# Properties predicted by machine learning for known or invented materials

crystal, symmetry, system, method, remark, transition level below conduction band (0/-1) [eV]
C9H7N7, C2, H vacancy, ML-r2SCAN with HSE06 band edges, further charges may be stable, 1.08